Output of a DFT surrogate for known or invented materials (not calculations)

Crystal; Symmetry; Functional; Direction-averaged phonon thermal conductivity of the isotopically pure crystal at 300 K from the Boltzmann transport equation with r2SCAN [W/m-K]
RbNaInIrS4; P-1; ML-r2SCAN+rVV10; 2.41